These calculated values have been blurred a little, so none is exact

approximate HSE06 gives a N interstitial beside a Nb atom occupying a Hf site in monoclinic HfO2 (remark: Nb_Hf–N_i can rearrange into a lower defect; N_i can rearrange into a lower defect) a binding energy (positive if they attract) (Nb_Hf(+1) + N_i(-1) → Nb_Hf–N_i(0)) of 0.76 eV.
approximate HSE06 hybrid DFT gives the complex formed by a F substitutional on C and a vanadium substitutional on Si in 4H-carborundum an E_CBM - E(0/-) of 0.55 eV.